| crystal | symmetry | functional | G [GPa] |
|---|---|---|---|
| Lu₄VN₅ | C2/m | ML-r2SCAN | 153 |
| VCu₃P₂ | Cm | ML-r2SCAN+rVV10 | 54 |